Learned estimates of DFT results for known or invented materials

ML-r2SCAN run on Nb3Tc/amorphous Al2O3 gate stack (remark: a learned potential made the glass) finished: work per unit area to separate the interface without relaxation = 2.72 J/m2
ML-r2SCAN run on Y3Mg3PdAu2 (P-62m) finished: shear modulus μ = 20.7 GPa
an ML model of a dielectric-dependent hybrid with spin–orbit coupling run on PbZr0.75Ge0.25O3/La0.5Y0.5LuO3 on KTaO3(001) (remark: this method failed a lab check) finished: E_v(PbZr0.75Ge0.25O3) - E_v(La0.5Y0.5LuO3) = 0.12 eV
ML-r²SCAN+rVV10 run on AlTi4N3(0001) (P63/mmc) on AgScO2(0001) (R-3m) (remark: this method failed a lab check) finished: ideal work of separation = 2.27 J/m2
ML-r²SCAN+rVV10 run on C (P63/mmc), dilute Sn impurity finished: solution energy E_sol (elemental solute reference) = 7.28 eV
ML-r2SCAN run on As4S3 (Pnma), temperature: 300 finished: mean κ_lat at 300 K with no phonon–isotope scattering (r2SCAN phonon BTE) = 1.00 W/m·K
ML-r²SCAN+rVV10 with HSE06 band edges run on Bi2TeS2 (R3m), H_i center, in the growth limit that most favours this defect (remark: further charges may be stable) finished: formation energy ΔE_f with the Fermi level at the center of the bandgap = 0.74 eV
ML-r²SCAN+rVV10 run on amorphous W82In18 oxide (remark: a learned potential made the glass) finished: dens. = 5.62 g/cm^3
ML-r²SCAN+rVV10 run on SiO2(111) (α-cristobalite structure)–Co(0001) interface (remark: this method failed a lab check) finished: ideal work of separation = 0.83 J/m2
ML-r2SCAN run on InBO3 (R3), Zr_In center (remark: further charges may be stable) finished: (+1/0) donor level above the valence band = 4.16 eV
ML-r²SCAN+D3 run on amorphous Sb23Y11S66 (remark: a learned potential made the glass) finished: per-atom formation energy = -0.46 eV/atom
ML-r2SCAN run on SnTa(PO4)3 (R3c) finished: static ε_r = 8.1
ML-r2SCAN run on Sc3RuC4 on GaP(001) finished: specific interface energy γ_i = -0.34 J/m2
ML-r²SCAN+rVV10 with HSE06 band edges run on ZnF2(100) (P42/mnm)/MoS2(0001) (R3m) heterojunction finished: E_v(ZnF2) - E_v(MoS2) = -4.42 eV
ML-r2SCAN run on Ag3Sn/amorphous HfO2 gate stack, interfacial oxygen 2 nm⁻² (remark: a learned potential made the glass) finished: work per unit area to separate the interface without relaxation = 1.81 J/m2
ML-r2SCAN run on Bi8Ga6Se (Fm-3m) finished: formation energy from the elements = 0.05 eV/atom
ML-r²SCAN+rVV10 with HSE06 band edges run on single-layer PtSe2 in contact with Ag(110) (remark: this method failed a lab check) finished: electron Schottky barrier = 0.70 eV
ML-r²SCAN+rVV10 run on amorphous titanium aluminum oxynitride (Al/(Ti+Al) = 0.39, N/(N+O) = 0.28) (remark: a learned potential made the glass) finished: dens. = 3.78 g/cm^3
ML-r2SCAN run on Ni5RhSi6 (Immm) finished: formation energy from the elements = -0.49 eV/atom
ML-r²SCAN+rVV10 run on Be3ZnPo4 (P3m1) finished: shear modulus μ = 28.7 GPa
ML-r2SCAN run on Li3Ga(100) surface (Pm-3m) finished: workfunction = 3.02 eV
ML-r²SCAN+rVV10 with HSE06 band edges run on single-layer WSe2 in contact with TiS2 (remark: this method failed a lab check) finished: electron Schottky barrier = 1.91 eV
ML-r²SCAN+rVV10 run on Pt(CrO4)2 (C2/m) finished: hole effective mass m_h* = 2.52 m0
ML-r²SCAN+rVV10 run on C9H6FNO2 (P21/c) finished: electron band mass = 5.8 m0